ML estimates for known or invented materials (not first-principles results).

Formula, Method, Remark, Result
cubic tantalum nitride (100)/aluminum tantalate (010) interface, ML-r2SCAN+rVV10, this method failed a lab check, work per unit area to separate the interface into two free surfaces 1.64 J m-2
titanium monotelluride/AlGaN2(10-10) contact, ML-r²SCAN, -, interface energy per unit area -0.62 J m-2